A fitted model's guesses for possibly hypothetical materials (not first-principles results):

[ML-r2SCAN+U] V3MoO6 (R3, #146): estimated band gap = 0.88 eV
[an ML model of a dielectric-dependent hybrid+SOC] β-Al0.25In0.5Ga1.25O3/β-Al1.25Ga0.75O3 on β-AlGaO3(010) (remark: this method failed a lab check): valence band offset (β-Al0.25In0.5Ga1.25O3 relative to β-Al1.25Ga0.75O3) = 0.30 eV
[ML-r²SCAN] La2Te3In4Sn (P-4m2, #115), one indium and one tin atom with their lattice sites swapped, charge: 0: close anti-site pair energy = -0.05 eV
[ML-r2SCAN+rVV10] TaB(010) (Cmcm)/AlInAs2(100) (P-4m2) [zincblende (110)] interface (remark: this method failed a lab check): ideal work of separation (W_sep) = 3.18 J/m^2